Estimates for ideal, clean interfaces

ML-r²SCAN+rVV10 run on Al (111) (Fm-3m) covered by LiPd (10-11) (P-6m2) finished: W_sep = 2.9 J/m²
ML-r²SCAN+rVV10 run on BaGeO3 (001) (P2_12_12_1) covered by La10Si8O3 (10-10) (P6/mmm) (remark: this method failed a lab check: work of separation) finished: W_sep = 1.3 J/m²
ML-r²SCAN+rVV10 run on ZrNi3 (10-10) (P6_3/mmc) covered by CoSi2 (111) (Fm-3m) finished: W_sep = 4.2 J/m²
ML-r²SCAN+rVV10 run on YPt2 (111) (Fd-3m) covered by LaCu2 (0001) (P6/mmm) finished: W_sep = 3.1 J/m²
ML-r²SCAN+rVV10 run on VH2 (110) (Fm-3m) covered by Pd (111) (Fm-3m) finished: W_sep = 3.8 J/m²
ML-r²SCAN+rVV10 run on Mg4Ta2O9 (0001) (P-3c1) covered by LaH2 (111) (Fm-3m) (remark: this method failed a lab check: work of separation) finished: W_sep = 0.7 J/m²
ML-r²SCAN+rVV10 run on HoRh (100) (Pm-3m) covered by CuAu3 (110) (Pm-3m) finished: W_sep = 3.5 J/m²
ML-r²SCAN+rVV10 run on FeAl3Si2 (100) (Pbcn) covered by Ta (110) (Im-3m) finished: W_sep = 4.1 J/m²
ML-r²SCAN+rVV10 run on Bi2Se3 (0001) (R-3m) covered by NbN (10-10) (P-6m2) (remark: this method failed a lab check: work of separation) finished: W_sep = 0.3 J/m²
ML-r²SCAN+rVV10 run on SrMoO4 (101) (I4_1/a) covered by Co2MnGe (111) (Fm-3m) (remark: this method failed a lab check: work of separation) finished: W_sep = 0.9 J/m²
ML-r²SCAN+rVV10 run on Li (110) deposited on BaO (110) (rock salt type) (remark: this method failed a lab check: a work of adhesion's change between two substrates) finished: W_sep = 1.2 J/m²
ML-r²SCAN+rVV10 run on ScGe2 (021) (Cmcm) covered by SrTl (100) (Pm-3m) finished: W_sep = 1.9 J/m²
ML-r²SCAN+rVV10 run on RuAl (100) (Pm-3m) covered by Cu2GeTe3 (010) (Imm2) finished: W_sep = 3 J/m²
ML-r²SCAN+rVV10 run on La2O2Se (0001) (P-3m1) covered by Pr2O2Te (101) (I4/mmm) finished: W_sep = 0.8 J/m²
ML-r²SCAN+rVV10 run on Se (10-10) (P3_121) covered by WC (11-20) (P-6m2) (remark: this method failed a lab check: work of separation) finished: W_sep = 2.8 J/m²
ML-r²SCAN+rVV10 run on Rb2PtCl6 (110) (Fm-3m) covered by Rb2SnCl6 (110) (Fm-3m) finished: W_sep = 0.4 J/m²
ML-r²SCAN+rVV10 run on BaB2O4 (11-20) (R3c) covered by TiB2 (10-12) (P6/mmm) (remark: this method failed a lab check: work of separation) finished: W_sep = 1.3 J/m²
ML-r²SCAN+rVV10 run on Mo(110) on ZnTiO3(10−14) (ilmenite structure) (remark: this method failed a lab check: a work of adhesion's change between two substrates) finished: W_sep = 2.1 J/m²
ML-r²SCAN+rVV10 run on InGaAs2 (001) (P-4m2) [zincblende (100)] covered by ThOTe (001) (P4/nmm) finished: W_sep = 0.5 J/m²
ML-r²SCAN+rVV10 run on Ti5Si4 (100) (P4_12_12) covered by BaAg2 (011) (Imma) finished: W_sep = 1.7 J/m²
ML-r²SCAN+rVV10 run on P63/mmc Ru(10-11) on Fm-3m TaC(100) finished: W_sep = 3.7 J/m²
ML-r²SCAN+rVV10 run on Ta2Se (001) (P4/nmm) covered by NiAl (110) (Pm-3m) finished: W_sep = 0.6 J/m²
ML-r²SCAN+rVV10 run on LaPb3 (100) (Pm-3m) covered by Fe3Al2Si4 (010) (Cmcm) finished: W_sep = 2 J/m²
ML-r²SCAN+rVV10 run on Ba2CaWO6 (112) (I4/m) covered by SrS2 (112) (I4/mcm) finished: W_sep = 1.3 J/m²